Crystal, Case, Method, Remark, Result
film of Ni₃Ge(100) on MgCN₂(01-12), -, ML-r2SCAN+rVV10 with HSE06 band edges, this method failed a lab check, n-type Schottky barrier height 2.40 eV
β-FeSO₄, "neutral missing oxygen atom (VO), O-rich", ML-DFT-r2SCAN, -, defect formation energy 3.06 eV